Surrogate-model predictions

| Compound | Theory | Remark | Interfacial work of separation [J m⁻²] |
|---|---|---|---|
| I41/amd Mo2N(100) on Fm-3m InTe(111) | ML-estimated r2SCAN+rVV10 | - | 1.63 |
| InGaN2(100) [wurtzite (11-20)]/monoclinic Al2O3(100) interface | ML-estimated r2SCAN+rVV10 | - | 0.81 |
| Nb(110)/PtCoO2(01-12) interface | ML-estimated r2SCAN+rVV10 | - | 4.09 |
| V3B2(100)/VTc(110) interface | ML-estimated r2SCAN+rVV10 | - | 5.56 |
| LuNbO4(010)/Ag2BaSnS4(001) interface | ML-estimated r2SCAN+rVV10 | - | 0.47 |
| Zr5Te4(110)/BaF2(111) interface | ML-estimated r2SCAN+rVV10 | this method failed a lab check: work of separation | 0.65 |
| HoTl(110)/CoSi2(111) interface | ML-estimated r2SCAN+rVV10 | - | 2.56 |
| CdGeAs2(110)/tetragonal PbTiO3(100) interface | ML-estimated r2SCAN+rVV10 | - | 0.67 |
| cubic GaN(100)/ZrS2(0001) interface | ML-estimated r2SCAN+rVV10 | - | 1.26 |
| Ta5Ge3(110)/Mo5Si3(110) interface | ML-estimated r2SCAN+rVV10 | - | 5.48 |
| Li(110)/rhombohedral trifluoride-structured AlF3(01−12) | ML-estimated r2SCAN+rVV10 | this method failed a lab check: a work of adhesion's change between two substrates | 1.16 |
| Pna21 CdP2(110) on P63/mmc AgCoO2(0001) | ML-estimated r2SCAN+rVV10 | - | 1.92 |
| tetragonal MoO2(001)/Co2Si(001) interface | ML-estimated r2SCAN+rVV10 | - | 2.4 |
| LaZn5(10-10)/TaSi2(0001) interface | ML-estimated r2SCAN+rVV10 | - | 3.07 |
| ZrGe(001)/WTe2(001) interface | ML-estimated r2SCAN+rVV10 | - | 0.75 |
| NbRu(101)/NiSb2(101) interface | ML-estimated r2SCAN+rVV10 | - | 2.84 |